Surrogate-model predictions

Crystal & Symmetry & System & Theory & Result \\
\hline
β-Ga2O3 & C2/m & complex of Ti in place of one Ga atom and Ti in place of one Ga atom & ML-estimated HSE06 & binding energy with pair and constituents neutral 0 eV \\
zinc-blende GaP & - & Fe_i interstitial beside a V_P vacancy & ML-predicted HSE06 & fixed-charge binding energy for v_P(+1) + Fe_i(0) → v_P–Fe_i(+1) 1.28 eV \\